Surrogate-model predictions

[ML-r2SCAN] N₃Sc₂Zr [Immm, #71]: formation energy from the elements = -2.2 eV per atom
[ML-r2SCAN] Au₂Bi₃ [R-3, #148], V_Au⁰ defect, in the gold-rich limit: E_form = 0.4 eV
[ML-r2SCAN+rVV10] SnSe(010) (Cmcm) on top of orthorhombic Al₂TiO₅(011) (remark: this method failed a lab check): ideal work of separation (W_sep) = 0.4 J m⁻²
[ML-HSE06] Cl₆CrRb₂Tl [Fm-3m, #225]: estimated energy gap = 3.3 eV
[ML-r2SCAN] ErGa3 on CdS(0001): interfacial energy = -1.1 J m⁻²
[ML-r2SCAN+rVV10] BaHgSnTe₄ [Fdd2, #43]: hole mass = 0.7 m0
[ML-r2SCAN] GaPt₄Sc₂Zn₉Zr [R-3, #148]: shear elastic modulus = 43 GPa
[ML-r2SCAN] crystalline HfTaN₂/ZrO₂ (remark: a learned potential made the glass; this method failed a lab check): effective workfunction Φ_eff = 4.1 eV
[ML-r2SCAN] Ca₃Hf₅V₆W₁₀ [I4/mcm, #140]: average linear thermal expansivity at T = 300 K = 7 10⁻⁶/K
[ML-HSE06 + SOC] Si₀.₇₅Ge₀.₂₅/Si₀.₅Ge₀.₅ heterojunction grown on Si(001) (remark: this method failed a lab check): CBO (Si₀.₅Ge₀.₅ relative to Si₀.₇₅Ge₀.₂₅) = 0.1 eV
[ML-r2SCAN+rVV10] Ag₂BaS₄Sn(011) surface [C222₁, #20], from the bulk band edges: ionization potential (IP) = 4.6 eV
[ML-r2SCAN with HSE06 band edges] Ca₅O₆Sr [C2/m, #12], Li_Sr defect, optimal growth conditions for forming the defect (remark: further charges may be stable): midgap formation energy = -0.2 eV
[ML-r2SCAN+rVV10 with HSE06 band edges] orthorhombic KO(110)/tetragonal Ba₄As₂O(101) heterojunction: VBO (KO relative to Ba₄As₂O) = -2.1 eV
[ML-r2SCAN] Ge₈Sc₁₇(331) surface [Fm-3m, #225]: vacuum work function = 3.5 eV
[ML-r2SCAN] CaPdRhY [F-43m, #216]: formation energy from the elements = -0.7 eV per atom
[ML-r2SCAN+rVV10] FrNaPtSb₂(010) surface [Cmcm, #63]: ionization potential (IP) = 2.4 eV